the In$_{0.375}$Ga$_{0.625}$As$_{0.8125}$Sb$_{0.1875}$/InP$_{0.6875}$As$_{0.3125}$ interface (substrate: Zn$_{0.125}$Cd$_{0.875}$Se(001)) was studied in ML-HSE06 + spin-orbit coupling (remark: this method failed a lab check), where its electron barrier from the first layer into the second equals 0.14 eV.

the a-HfSiO$_4$/NiZr interface was studied in ML-r2SCAN (remark: a learned potential made the glass; this method failed a lab check), where its effective work function equals 3.94 eV.